Throughout this document, values are a machine-learned model's estimates of what the named functional would produce, not calculations or measurements. Some random noise has been added.

Estimated best-site segregation energy (interface minus semiconductor interior) for one C atom in an interstitial position at the junction of MoN (rock salt) and Si(110) (remark: an idealized interface) (ML-estimated r2SCAN): -2.4 eV.
We report the ML-estimated HSE06 binding energy (drop in energy from two distant neutral defects to one neutral pair) for SnO (P4/nmm) with the Mo-on-Sn substitution sitting right next to the Pt interstitial as 1.9 eV.
Going by ML-estimated HSE06, the pairing energy (isolated neutral defects minus neutral pair, positive if bound) for the first-neighbour pair formed by Al at a site normally held by Si and substitutional Bi in Si should be about 1.6 eV.
The ML-estimated r2SCAN result for the dopant segregation energy of the amorphous TiO2/Si(001) heterointerface hosting Se occupying one Si site (remark: an idealized interface; a learned potential made the glass) is about -1.01 eV.
We consider NiAl(110) deposited over 13.6 atoms/nm² of S on Li2O(110) (antifluorite structure) (remark: this method failed a lab check: a work of adhesion's change between two substrates), for which the ML-estimated r2SCAN+rVV10 film-substrate work of separation (including relaxation, with the impurity remaining on the surface where it is more stable) is 0.7 J/m2.
What does ML-estimated r2SCAN+rVV10 give for the relaxed interfacial work of separation of Mo(110) on anti-anatase-type Mo2N(001) with B at 0.62 monolayer coverage between them (remark: this method has passed no lab check, and failed one on pairs that react)? 4.37 J/m2.
The ML-estimated HSE06 data give the pair binding strength (energy by which the neutral pair lies below its separate neutral constituents) for the 1NN complex of a single Cu interstitial with the H_i defect in BN (F-43m) as about 2.40 eV.
Based on ML-estimated HSE06, the binding energy for a single Zr interstitial paired with substitutional Sc on the Si site at nearest-neighbour distance in SiGe, ordered as zinc blende (the real alloy is random) (remark: all defects neutral) is estimated at 2.4 eV.
Next is the first-neighbour pair formed by In on the B sublattice and Pt at a site normally held by B in BN (P63/mmc), where ML-estimated HSE06 puts the pairing energy (isolated neutral defects minus neutral pair, positive if bound) at 1.2 eV.
[ML-estimated r2SCAN+rVV10] The relaxed separation work for Ru(0001)/B-ended HfB2(0001) (aluminium diboride structure) with 6.7 atoms of B per square nanometre between film and substrate (remark: this method has passed no lab check, and failed one on pairs that react) is 3.9 J/m2.
The ML-estimated r2SCAN functional places the interface segregation energy for the Mo interstitial at the interface between Pt5Ga3 (relaxed from COD 1523253) and Ge(001) (remark: an idealized interface) at about -2.1 eV.
For S on the Si sublattice directly beside a single Cr interstitial in SiGe, ML-estimated HSE06 gives the pair binding energy (energy of the isolated neutral defects minus that of the neutral pair) as 0.50 eV.
For the sequential binding energy (energy with which the preformed neutral cluster holds one further neutral interstitial) of the defect in Ge (Fd-3m) made by adding an interstitial Zn atom to a vacancy whose nearest neighbours include three As, ML-estimated HSE06 yields 3.94 eV.
The relaxed separation energy per unit area obtained with ML-estimated r2SCAN for a layer of Mo(110) on a substrate of N-ended ε-Fe2N-type Ta2N(11-21) with Cl at 0.31 monolayer coverage sandwiched between them (remark: not checked against measurements) is about 0.1 J/m2.
The ML-estimated r2SCAN result for the dopant segregation energy of interstitial Ni at the interface of Si(111) with an overlayer of ReSi (remark: an idealized interface) is -1.6 eV.
The ML-estimated r2SCAN value of the best-site segregation energy for an interface between Mo3Si and Ge(110) containing Si on a host lattice site (remark: an idealized interface) is -0.3 eV.
In the case of the 1NN complex of the Ti interstitial with Hf at a site normally held by Zr in ZrSiO4 (remark: all defects neutral), the binding energy from ML-estimated HSE06 is 0.7 eV.
